Rough figures, taken from calculations and perturbed at random

formula	symmetry	system	functional	remark	result
4H-SiC	P63mc	Ti_Si-V_Si complex	approximate HSE06	Ti_Si–v_Si(-1) can rearrange into a lower defect; Ti_Si–v_Si can rearrange into a lower defect; v_Si can rearrange into a lower defect	complex binding energy with E_F at mid-gap -0.03 eV
m-HfO2	-	complex of H at an interstitial site and the C-on-O substitution at nearest-neighbour separation	approximate HSE06	-	energy gain upon C_O(+2) + H_i(+1) → C_O–H_i(+3) 1.1 eV